Calculated results with some random noise added

According to approximate HSE06, the nearest-neighbour configuration of S on the N sublattice and the Si_Ga substitutional defect in wurtzite GaN has a binding energy (positive if they attract) (Fermi level at the valence band's top) of -0.69 eV.